Estimates, from a fitted model

Table. ML-estimated atomic volume [Å³/atom].
C2/c Ga2H6O5F4 | 8.78
K8CMo6O24 | 16.24
Mn2Ni5C3 | 9.92
HoCoSb3 | 22.7
NiH6C2SIN | 13.03
Sc6As9Se4I10O20F65 | 16.12
Cs2AgBiBr4.4I1.6 | 38.1
I4_1/a CaAl2SnH4S8 | 19.63
LiVBr2O8 | 13.85
SrLu2Se4 | 26.5
Ti3Ga10Co29Si4 | 11.89
FeAl2 | 13.07
R-3c Ba3SmAlS6 | 26.5
H9PdMn3PClO | 11.05
TbCuCo2 | 15.33
R-3c Ba3Cl6IrRb | 30.9